These calculated values have been blurred a little, so none is exact.

In the case of interstitial Sn in the amorphous film of an a-Ti0.33Si0.67/Si contact (site 1, 2 Ti and 8 Si neighbors, sample 1), the electron SBH shift from approximate r²SCAN (Ansatz, on VASP's structure, spin orbit: False) is -0.04 eV.
The approximate r²SCAN (VASP, relaxed) electron SBH shift for Ga for Si in plane 3 (site 1, with 4 Si as neighbours) at a contact of amorphous Zr0.50Si0.50 on Si, sample 3 is about 0.66 eV.
If approximate r²SCAN (VASP, relaxed, force limit: 0.01) is used for a substitutional gallium impurity at the a-Ti0.50(Si,Ge)0.50-on-Si0.5Ge0.5 contact (sample 4, atomic plane 3, Si site 1, first shell of 3 Ge and 1 Si), the resulting electron SBH shift is about 0.5 eV.
For a substitutional phosphorus impurity at the a-Ti0.50(Si,Ge)0.50-on-Si0.5Ge0.5 contact (sample 1, atomic plane 4, Si site 1, first shell of 2 Ge and 2 Si), we find the approximate r²SCAN (Ansatz, unrelaxed) electron SBH shift to be -0.83 eV.
The electron SBH shift that approximate HSE06 + SOC assigns to B-doped a-Co0.50Si0.50/Si contact sample 1 (dopant on Si site 2, layer 1, coordination: 3 Co + 4 Si) is about -0.11 eV.
Approximate r²SCAN (VASP, relaxed) electron SBH shift for Se for Ge in the film (site 10, with 6 Ti and 1 Ge as neighbours) at a contact of amorphous Ti0.50(Si,Ge)0.50 on Si0.5Ge0.5, wide sample 3: 0.01 eV.
The electron SBH shift obtained with approximate r²SCAN (VASP, relaxed, k points: 4) for substitutional B on Si site 1 of plane 3, with 4 Si nearest neighbors, in sample 4 of an amorphous Ni0.50Si0.50 contact to Si is about 0.3 eV.
Note that the approximate r²SCAN (VASP, relaxed) electron SBH shift for As for Si in plane 3 (site 3, with 4 Si as neighbours) at a contact of amorphous Co0.50Si0.50 on Si, sample 2 is -0.7 eV.
The approximate r²SCAN (VASP, unrelaxed, k points: 2) data give the electron SBH shift for substitutional P on Si site 1 of plane 5, with 4 Si nearest neighbors, in sample 17 of an amorphous Ti0.50Si0.50 contact to Si as -0.8 eV.
